A neutral Ba vacancy in BaCu2Al (R-3m) (Ba-rich) was studied in ML-r2SCAN, where its formation energy E_f equals 2.28 eV.

Ag3 Al4 Ca2 Rh1 (Amm2, no. 38) was studied in ML-r2SCAN, where its Drude plasma frequency equals 4.56 eV.

Within ML-r2SCAN, amorphous Si35Zn33Ge32 oxide (remark: a learned potential made the glass) is found to have a low-frequency dielectric constant of 7.16.

Ag3 Li3 S2 Se6 V2 (R3m, no. 160) was studied in ML-r²SCAN+rVV10, where its me* equals 5.6 m₀.

the CsBr(100)/B₆O(101̄1) heterojunction, fit 2 was studied in ML-r²SCAN+rVV10 with HSE06 band edges, where its ΔEv (CsBr relative to B₆O) equals -1.78 eV.

Within ML-r²SCAN and r²SCAN+rVV10, S2 Sb2 Se1 (R3m, no. 160) is found to have an ε_inf of 18.5.

Within ML-r²SCAN+rVV10, amorphous Ca₀.₀₅B₀.₁C₀.₈₂N₀.₀₃ (density 3.133 g/cm³) (remark: a learned potential made the glass) is found to have a modulus of elasticity in tension of 590 GPa.

Within ML-r²SCAN+U, RbLuMnWO6 (P21) is found to have a G of 37.5 GPa.

As3 In2 Li3 O12 (Ia3̄d, no. 230) was studied in ML-HSE06, where its estimated band gap equals 4.65 eV.

crystalline Ti₃TaN₄ on an amorphous SiO₂ substrate was studied in ML-r2SCAN (remark: a learned potential made the glass; this method failed a lab check), where its effective work function (EWF) equals 3.48 eV.

Within ML-r2SCAN, C3 Co3 Ta4 Y2 (C2/c, no. 15) is found to have an estimated band gap of 0.00 eV.

Within ML-HSE06, Bi1 La1 Se3 (Pna2₁, no. 33) is found to have an ε_inf of 10.5.

Within ML-r²SCAN+rVV10, a (121)-oriented La2 O5 Pd2 surface (P4₂/m, no. 84) is found to have a VBM depth below vacuum of 4.72 eV.

amorphous silicon yttrium oxynitride (Y/(Si+Y) = 0.21, N/(N+O) = 0.26) was studied in ML-r²SCAN+rVV10 (remark: a learned potential made the glass), where its energy of formation from the elements equals -2.60 eV per atom.

Within ML-r²SCAN+U, a (101̄)-oriented Cr1 Mg2 O6 Sb1 surface (P2₁/c, no. 14) (from the bulk band edges) is found to have a VBM depth below vacuum of 6.10 eV.

Ni on Cu's site in Cu2SiTe2Se (Cmc21) was studied in an ML model of the study of a defect (r²SCAN, against HSE06's band edges) (remark: further charges may be stable), where its mid-gap defect formation energy in the most favourable chemical-potential limit equals 1.00 eV.